Machine-learning estimates, not calculations

Formula; Symmetry; System; Method; Binding energy (positive if they attract) (Ba_Al(0) + Mg_Al(-1) → Ba_Al–Mg_Al(-1)) [eV]
α-Al2O3; R-3c; Ba on Al's site next to Mg on Al's site; ML-HSE06; 0.44